Machine-learning estimates, not calculations

GaAs (gallium monoarsenide), Se_As-Nᵢ pair | ML-predicted HSE06 | binding energy (positive if they attract) (Se_As(+1) + N_i(0) → Se_As–N_i(+1)) 0.13 eV
m-hafnium(IV) oxide, Se_O-Cuᵢ pair | ML-estimated HSE06 | binding energy (positive if they attract) (Fermi level at mid-gap) 0.66 eV
zircon-type hafnium(IV) silicate, Al_Si-Kᵢ pair | surrogate HSE06 | binding energy (positive if they attract) (Fermi level at mid-gap) 0.6 eV
Si (elemental silicon), Au_Si-Pt_Si pair | ML-predicted HSE06 | binding energy (positive if they attract) (Au_Si(0) + Pt_Si(+1) → Au_Si–Pt_Si(+1)) 1.4 eV
wurtzite GaN (space group P63mc), Si on N's site next to Sn on Ga's site | ML-predicted HSE06 | binding energy (positive if they attract) (Si_N(+3) + Sn_Ga(+1) → Si_N–Sn_Ga(+4)) -0.71 eV
zinc-blende GaP (space group F-43m), In on Ga's site next to Mg on Ga's site | ML-estimated HSE06 | binding energy (positive if they attract) (In_Ga(0) + Mg_Ga(-1) → In_Ga–Mg_Ga(-1)) 0 eV
alpha-quartz GeO2 (space group P3121), Y on Ge's site next to interstitial Be | ML-estimated HSE06 | binding energy (positive if they attract) (Y_Ge(0) + Be_i(+2) → Y_Ge–Be_i(+2)) 1.05 eV
theta-aluminum(III) oxide, Sb_Al-Si_Al pair | ML-HSE06 | binding energy (positive if they attract) (Sb_Al(0) + Si_Al(+1) → Sb_Al–Si_Al(+1)) 0.26 eV
Ge (germanium), Te_Ge-Oᵢ pair | surrogate HSE06 | binding energy (positive if they attract) (Fermi level at the conduction band's bottom) 0.11 eV
AlN (aluminium nitride), Fe_Al-Mg_Al pair | surrogate HSE06 | binding energy (positive if they attract) (Fermi level at the conduction band's bottom) -0.5 eV
cubic diamond (carbon), Coᵢ-Fᵢ pair | estimated HSE06 | binding energy (positive if they attract) (between neutral defects) 5.6 eV
cubic Y2O3 (space group Ia-3), Ga on Y's site next to S on O's site | surrogate HSE06 | binding energy (positive if they attract) (Ga_Y(0) + S_O(0) → Ga_Y–S_O(0)) 1.3 eV